# Estimates from a network trained on simulations for possibly hypothetical materials

| Crystal | Symmetry | Functional | Bulk modulus [GPa] |
|---|---|---|---|
| Yb4InAl | C2/m | ML-r²SCAN | 37 |
| Ga1 Hf1 Mo1 | No. 38 | ML-r²SCAN | 172 |
| Cu15 In4 Ru1 Sc20 | No. 82 | ML-r2SCAN+rVV10 | 95 |
| NaPu2F6 | Cm | ML-r2SCAN+U | 74 |
| C12H9CoO4 | C2/c | ML-r2SCAN+rVV10 | 19 |
| Cu6 Pd6 Sr1 | No. 71 | ML-r²SCAN | 138 |
| AuCu4O5 | I4/m | ML-r2SCAN+rVV10 | 153 |
| Al2 Ga1 V1 | No. 47 | ML-r²SCAN | 118 |
| Ge1 O4 Se1 | No. 11 | ML-r2SCAN+D4 | 39 |
| La1 Ni1 Sn1 Sr1 | No. 62 | ML-r²SCAN | 43 |
| F6 Ge2 I1 Nb3 O6 | No. 2 | ML-r²SCAN | 25 |
| B1 Br1 O4 Sc2 | No. 44 | ML-r2SCAN+rVV10 | 96 |